Estimates from a network trained on simulations (not first-principles results).

Crystal & Symmetry & Theory & Spin polarisation P(EF) [%] \\
\hline
EuNp2Se5 & I4/mcm & ML-r2SCAN+rVV10 & 98 \\